Within ML-r2SCAN+rVV10, P213 CoSi(100) on Fd-3m LuIr2(111) (remark: this method failed a lab check) is found to have a work of separation (WoS) of 4.09 J m⁻². Fm-3m Co2MnSi(110) on I-42d AgGaTe2(103) was studied in ML-r2SCAN+rVV10 (remark: this method failed a lab check), where its work of separation (WoS) equals 1.79 J m⁻². Within ML-r2SCAN+rVV10, rhombohedral RbSmO$_2$(10$\bar{1}$4) with a tetragonal AgInSe$_2$(110) overlayer (remark: this method failed a lab check) is found to have a work of separation (WoS) of 0.58 J m⁻². Within ML-r2SCAN+rVV10, tetragonal AgTaF$_6$(102) with a hexagonal K$_3$Bi(0001) overlayer (remark: this method failed a lab check) is found to have a work of separation (WoS) of 0.97 J m⁻². Within ML-r2SCAN+rVV10, tetragonal Ga$_2$AsP(112) [zincblende (110)] with a tetragonal ZrSiSe(001) overlayer, lattice match 3 (remark: this method failed a lab check) is found to have a work of separation (WoS) of 0.26 J m⁻². Within ML-r2SCAN+rVV10, TaN(11$\bar{2}$0) (P$\bar{6}$m2) with a cubic Ba$_3$SnO(110) overlayer (remark: this method failed a lab check) is found to have a work of separation (WoS) of 1.53 J m⁻². Within ML-r2SCAN+rVV10, cubic GaSb(110) with a cubic BaTe(100) overlayer (remark: this method failed a lab check) is found to have a work of separation (WoS) of 0.32 J m⁻². cubic Ge(100) with a tetragonal TiAl(001) overlayer was studied in ML-r2SCAN+rVV10 (remark: this method failed a lab check), where its work of separation (WoS) equals 3.58 J m⁻².